# A fitted model's guesses for known or invented materials (not calculations)

Q: What does ML-DFT-HSE06 give for AlScTe$_2$ (space group Cm, no. 8)?
A: The estimated band gap is 0.0 eV.

Task: estimate the ML-DFT-HSE06 result for Sr2F3 (space group R-3c).
Answer: estimated band gap 0.1 eV

Task: estimate the ML-DFT-HSE06 result for Zn$_4$Mg$_4$TeSe$_6$S (space group Pmmm, no. 47).
Answer: estimated band gap 2.3 eV

Task: estimate the ML-HSEsol result for Au$_3$AmO$_6$ (space group C2/c, no. 15).
Answer: estimated band gap 2.1 eV

Q: What does ML-DFT-HSE06 give for Ga$_{11}$Cd$_2$Zn$_7$Y$_{10}$Si$_2$Ge$_{14}$ (space group Pmm2, no. 25)?
A: The estimated band gap is 0.0 eV.

Task: estimate the ML-DFT-HSE06 result for Na2LaSb4O12Br (space group R-3).
Answer: estimated band gap 3.4 eV

Q: What does ML-DFT-HSE06 give for C$_{12}$H$_{16}$Cl$_2$ (space group P2$_1$/c, no. 14)?
A: The estimated band gap is 5.1 eV.

Q: What does ML-evGW0 give for BaC$_3$P$_3$O$_9$NH$_{10}$ (space group P-1, no. 2)?
A: The estimated band gap is 9.1 eV.

Task: estimate the ML-DFT-HSE06 result for MnLiGe$_2$O$_6$ (space group P3$_1$21, no. 152).
Answer: estimated band gap 2.9 eV

Task: estimate the ML-DFT-HSE06 result for BaLa2BeO5 (space group P21/c).
Answer: estimated band gap 5.2 eV

Task: estimate the ML-DFT-HSE06 result for AlSr$_2$SbO$_5$ (space group Pna2$_1$, no. 33).
Answer: estimated band gap 4.4 eV

Task: estimate the ML-DFT-HSE06 result for Pb$_2$NaKBr$_6$ (space group R3, no. 146).
Answer: estimated band gap 3.7 eV

Q: What does ML-DFT-HSE06 give for Zn$_2$CdGeAs$_2$S$_2$ (space group I-4m2, no. 119)?
A: The estimated band gap is 1.2 eV.

Task: estimate the ML-DFT-HSE06 result for Ga$_3$CoK$_3$O$_8$ (space group P3m1, no. 156).
Answer: estimated band gap 2.8 eV

Q: What does ML-DFT-HSE06 give for Ge$_3$Br$_2$Cl$_6$F$_4$ (space group F-43m, no. 216)?
A: The estimated band gap is 4.2 eV.

Q: What does ML-DFT-HSE06 give for SnAgYTe$_3$ (space group Cmcm, no. 63)?
A: The estimated band gap is 1.0 eV.